Calculated results with some random noise added

α-quartz SiO2, P_Si substitution next to zirconium in place of one silicon atom by approximate HSE06 (remark: the host may rearrange around P_Si–Zr_Si(-1)) → position of the +1/-1 level above the VBM 5.44 eV
monoclinic HfO2, Ca on Hf's site next to Sn on Hf's site by approximate HSE06 (remark: some electrons of Ca_Hf–Sn_Hf(-4) may be the host's own) → position of the -2/-4 level above the VBM 4.74 eV